Compound; Symmetry; System; Method; Work function [eV]
LuScSb2; I41/amd; (100) surface; ML-DFT-r2SCAN; 4.2
Ti5Ni3; R-3m; (0001) surface; ML-r2SCAN+rVV10; 3.6
V₆RhTl (210) surface; Pm-3, #200; -; ML-DFT-r2SCAN; 4.2
CuPSe (101) surface; Pnma, #62; -; ML-DFT-PBEsol; 5.2
Mn₅Ir₄ (001) surface; I4/mmm, #139; -; ML-DFT-r2SCAN; 4.3
Zr5O2; C2/c; (30-1) surface; ML-DFT-r2SCAN; 3.4
La6Zn4Ni7Pt4; P-3m1; (10-10) surface; ML-DFT-r2SCAN; 3.0
Fe₈Sn (0001) surface; R-3, #148; -; ML-DFT-r2SCAN; 4.3
LaRuSi₃ (001) surface; I4mm, #107; -; ML-DFT-r2SCAN; 3.4
Ca2Bi3; Immm; (121) surface; ML-r2SCAN+rVV10; 3.8
Nb₄₈GaSi₁₅ (01-1) surface; P1, #1; -; ML-DFT-PBEsol; 3.9
ZrFe₁₀B₃ (111) surface; Fm-3m, #225; -; ML-r2SCAN+rVV10; 4.2
Cu2ZrS4; Imma; (211) surface; ML-DFT-r2SCAN; 5.7
NiRu₂Ir₆ (001) surface; C2/m, #12; -; ML-DFT-r2SCAN; 5.0
HfCoCu (201) surface; Pnma, #62; -; ML-DFT-r2SCAN; 4.1
SrY₄Ge (021) surface; Cmcm, #63; -; ML-DFT-r2SCAN; 2.8